Machine-learning estimates, not calculations

Calculations on a hexagonal Zr5Si3(0001)/hexagonal LaCu2(10-11) stack with ML-predicted r2SCAN+rVV10 yield a work per unit area to separate the interface into two free surfaces of 2.58 J m⁻².

With ML-predicted r2SCAN+rVV10, we obtain for Pb(001) on NbSi2(11−21) (C40 structure) (remark: this method has passed no lab check, and failed one on pairs that react) a reversible work per unit area to separate the interface into two free surfaces of 1.44 J m⁻².

Calculations on a cubic Rh(110)/cubic ScNi2(110) stack with ML-predicted r2SCAN+rVV10 yield a work per unit area to separate the interface into two free surfaces of 5.32 J m⁻².

Calculations on a cubic Cs(110)/orthorhombic Co2Si(001) stack with ML-predicted r2SCAN+rVV10 yield a work per unit area to separate the interface into two free surfaces of 1.08 J m⁻².

With ML-predicted r2SCAN+rVV10, we obtain for R-3m PdCoO2(01-12) on P212121 BaGeO3(001) (remark: this method failed a lab check: work of separation) a work per unit area to separate the interface into two free surfaces of 0.8 J m⁻².

With ML-predicted r2SCAN+rVV10, we obtain for a hexagonal PdTe(0001)/monoclinic TaSe3(10-1) stack a work per unit area to separate the interface into two free surfaces of 0.7 J m⁻².

Calculations on Ta(110)/MoO2(010) with ML-predicted r2SCAN+rVV10 (remark: this method has passed no lab check, and failed one on pairs that react) yield a reversible work per unit area to separate the interface into two free surfaces of 3.86 J m⁻².

Calculations on P21/m ZrTe3(10-1) on Cmc21 Sr2Nb2O7(010) with ML-predicted r2SCAN+rVV10 (remark: this method failed a lab check: work of separation) yield a work per unit area to separate the interface into two free surfaces of 0.36 J m⁻².

With ML-predicted r2SCAN+rVV10, we obtain for Pm-3m FeNi3(111) on Cmc21 Ge2ON2(100) (remark: this method failed a lab check: work of separation) a work per unit area to separate the interface into two free surfaces of 2.74 J m⁻².

With ML-predicted r2SCAN+rVV10, we obtain for Im-3m Cs(110) on P63/mmc AgCoO2(10-10) (remark: this method failed a lab check: work of separation) a work per unit area to separate the interface into two free surfaces of 0.88 J m⁻².

Calculations on Zr(0001) on Zr-ended Zr2SnC(0001) (211 MAX structure) with ML-predicted r2SCAN+rVV10 (remark: this method has passed no lab check, and failed one on pairs that react) yield a reversible work per unit area to separate the interface into two free surfaces of 3.48 J m⁻².

With ML-predicted r2SCAN+rVV10, we obtain for a tetragonal Ca4Bi2O(001)/tetragonal CaHBr(001) stack a work per unit area to separate the interface into two free surfaces of 0.19 J m⁻².

Calculations on a cubic LaZn(100)/cubic V3Ge(100) stack with ML-predicted r2SCAN+rVV10 yield a work per unit area to separate the interface into two free surfaces of 2.95 J m⁻².

Calculations on a tetragonal Nb4O5(100)/tetragonal RuO2(110) stack with ML-predicted r2SCAN+rVV10 yield a work per unit area to separate the interface into two free surfaces of 5 J m⁻².

With ML-predicted r2SCAN+rVV10, we obtain for a cubic NdHg(110)/tetragonal CuInS2(110) stack (remark: this method failed a lab check: work of separation) a work per unit area to separate the interface into two free surfaces of 1.97 J m⁻².

With ML-predicted r2SCAN+rVV10, we obtain for an orthorhombic Sr3SiO(100)/orthorhombic ScAlO3(100) stack a work per unit area to separate the interface into two free surfaces of 1.2 J m⁻².

With ML-predicted r2SCAN+rVV10, we obtain for a hexagonal MoP(10-10)/orthorhombic Cu2CdSiSe4(010) stack (remark: this method failed a lab check: work of separation) a work per unit area to separate the interface into two free surfaces of 0.78 J m⁻².

With ML-predicted r2SCAN+rVV10, we obtain for Fm-3m LaTe(100) on Fm-3m Co2FeAl(100) a work per unit area to separate the interface into two free surfaces of 2.37 J m⁻².

Calculations on a hexagonal AlN(10-10)/tetragonal AuBr(001) stack with ML-predicted r2SCAN+rVV10 yield a work per unit area to separate the interface into two free surfaces of 0.37 J m⁻².

With ML-predicted r2SCAN+rVV10, we obtain for a hexagonal Zr(10-11)/tetragonal La2BiO2(103) stack a work per unit area to separate the interface into two free surfaces of 2.14 J m⁻².

Calculations on C2/c SnNb2O6(100) on Pnma PbBr2(001) with ML-predicted r2SCAN+rVV10 yield a work per unit area to separate the interface into two free surfaces of 0.23 J m⁻².

With ML-predicted r2SCAN+rVV10, we obtain for a tetragonal TaMoN(001)/hexagonal Ti2GaC(0001) stack a work per unit area to separate the interface into two free surfaces of 3.33 J m⁻².

Calculations on P6/mmm LaCu2(0001) on F-43m GaP(111)B with ML-predicted r2SCAN+rVV10 (remark: this method failed a lab check: work of separation) yield a work per unit area to separate the interface into two free surfaces of 2.3 J m⁻².

With ML-predicted r2SCAN+rVV10, we obtain for an orthorhombic BeSiN2(100)/orthorhombic BaSiO3(001) stack a work per unit area to separate the interface into two free surfaces of 2.58 J m⁻².